Task: estimate the ML-r²SCAN result for Ge1 Si2 Ti9 (space group P4/mmm).
Answer: density of states at the Fermi level 0.87 per eV per atom

Task: estimate the ML-HSE result for the (100) surface of RhVS4 (space group Cmcm) (from the bulk band edges).
Answer: EA 5.43 eV